Predictions of a model fitted to DFT for materials that may not exist (not calculations):

- Ca5(PO4)3Br (space group I41/a), at 300 K: ML-r2SCAN percent of heat-carrying phonon scattering due to four-phonon processes 18.7
- CrHfAsO₆ (space group P3̄1c, no. 163): ML-HSE06 estimated minimum direct band gap 4.26 eV